Machine-learning estimates, not calculations

Within estimated HSE06, Mg on the Hf site next to Mo on the Hf site in m-HfO2 is found to have a reaction energy gain for Mg_Hf(0) + Mo_Hf(+2) → Mg_Hf–Mo_Hf(+2) of 0.26 eV.